Machine-learning estimates, not calculations

Crystal  Space group  Case  Functional  Remark  Result
alpha-quartz GeO2  P3121  Ca on Ge's site next to Fe on Ge's site  ML-estimated DFT-HSE06  -  binding energy (positive if they attract) (Fermi level at the host's own trapped hole's level) 0.17 eV
quartz (silicon dioxide)  P3221  pair made of Ag substituting for Si and B substituting for Si  ML-predicted DFT-HSE06  shallow levels aren't counted  transition level above valence band (+1/0) 0.47 eV
m-hafnia  -  pair made of Nb substituting for Hf and W substituting for Hf  ML-estimated DFT-HSE06  shallow levels aren't counted  transition level above valence band (+2/+1) 3.3 eV
rhombohedral yttrium oxyfluoride  -  interstitial Cr (Cr_i) diffusion, q = +2  estimated DFT-r2SCAN  -  migration barrier 1.73 eV
θ-aluminum oxide  -  vacancy-assisted diffusion of substitutional Si on O sites, q = +2  estimated DFT-r2SCAN  -  migration barrier 2.61 eV
tetragonal stannous oxide  -  vacancy-assisted diffusion of substitutional As on O sites, q = +1  surrogate DFT-r2SCAN  -  migration barrier 1.68 eV
wurtzite gallium(III) nitride  P63mc  pair made of Mn substituting for Ga and Zr substituting for Ga  ML-DFT-HSE06  -  binding energy (positive if they attract) (Mn_Ga(-1) + Zr_Ga(+1) → Mn_Ga–Zr_Ga(0)) 0.61 eV
wurtzite AlN  P63mc  Mg on Al's site next to interstitial vanadium (V, which isn't a vacancy)  ML-predicted DFT-HSE06  shallow levels aren't counted  transition level above valence band (+2/+1) 2.14 eV
2H-MoS2  P63/mmc  Se on S's site next to Zn on Mo's site  ML-predicted DFT-HSE06  shallow levels aren't counted  transition level above valence band (-2/-3) 1.15 eV
zinc-blende ZnS  F-43m  pair made of Cl substituting for S and Mo substituting for Zn  ML-predicted DFT-HSE06  shallow levels aren't counted  transition level above valence band (0/-1) 3.32 eV
β-gallium(III) oxide  -  interstitial Pt (Pt_i) diffusion, q = +1  surrogate DFT-r2SCAN  -  migration barrier 0.61 eV
monoclinic IGZO (InGaZnO4)  P2/m  pair made of a Ga antisite on the Zn site and Ta substituting for In, modeled as an ordered alloy  ML-estimated DFT-HSE06  -  binding energy (positive if they attract) (between neutral defects) -0.55 eV